Compound  Space group  System  Theory  Remark  Result
amorphous Nb82La9Ti9 oxide  -  -  ML-r²SCAN with HSE06's shift  a learned potential made the glass; this method failed a lab check  predicted E_Tauc 4.19 eV
ZnAsS₃  C2/m, No. 12  neutral vacant Zn site, Zn-rich  ML-r²SCAN+rVV10  -  E_f 3.01 eV
CaLaIrO₄  I4mm, No. 107  -  ML-r²SCAN+U  without LO-TO splitting  maximum zone-center phonon frequency (no LO-TO splitting) 649 cm^-1
TiN(001) coating on YPO₄(100)  -  -  ML-r²SCAN+rVV10 with HSE06 band edges  -  φ_Bn 2.50 eV